ML-r2SCAN+rVV10 gives AgP5Te2 (No. 160) a formation energy per atom of 0.07 eV per atom.
ML-r2SCAN gives NiZr2O5 (C2/c) a formation energy per atom of -3.03 eV per atom.